Ta4Ga15Ag3PdRu12 in Pm, No. 6
functional: ML-DFT-r2SCAN
percentage of solar radiation absorbed by an opaque slab: 47 %

Cu6TaVTe8 in P-42m, No. 111
functional: ML-r2SCAN + SOC
valence-band spin splitting: 0.3 meV

CrNiP2 in P63/mmc
functional: ML-DFT-r2SCAN
ρ0λ along the best axis: 20 ×10⁻¹⁶ Ω m²

Ag2GeSiS4 in Pmn21, No. 31
functional: ML-DFT-r2SCAN
estimated change in the smallest direct energy gap per unit volumetric strain: 0.5 eV

LuSc3O6 in P1, No. 1
functional: ML-r2SCAN + SOC
valence-band spin splitting: 3.3 meV

LiNiRh5 in P2/m, No. 10
functional: ML-DFT-r2SCAN
elastic anisotropy (universal index): 0.5

PbIn2Br2Cl2 in C2/m, No. 12
functional: ML-r2SCAN+rVV10 shifted to the HSE06 gap
direct absorption coefficient at 589 nm: 0 per μm

CaAu2MgAl in Imm2, No. 44
functional: ML-DFT-r2SCAN
λ at the reflectance dip: 453 nm

NdAuP in P63/mmc, No. 194
functional: ML-DFT-r2SCAN
bulk modulus: 101 GPa

BaSrSc4O8 in Imm2, No. 44
functional: ML-DFT-r2SCAN
mass density: 4.7 g/cm3

Sr3Bi2O6 in I4/mmm, No. 139
functional: ML-DFT-r2SCAN
effective hole mass for density of states calculations: 0.8 m_0

Na2Li2ZrO4 in C2/m, at 300 K
functional: ML-DFT-r2SCAN
100 × τ_4ph⁻¹/τ_total⁻¹ for heat-carrying modes: 13

BaLa4Se5 in I4/mmm, No. 139
functional: ML-r2SCAN+rVV10
width of the hyperbolic frequency range: 0.00 eV

La19Al2Ru6Pt6 in I4/mmm, No. 139
functional: ML-DFT-r2SCAN
real relative permittivity (n² − k²) at 633 nm: -2

Mg3Y4S8 in C2/m, No. 12
functional: ML-DFT-r2SCAN
imaginary part of the interband dielectric function at 1.25 eV: 0.9

CaMn2Nb2 in I4/mmm
functional: ML-DFT-r2SCAN
Debye temperature from the mean lattice vibrational frequency: 315 K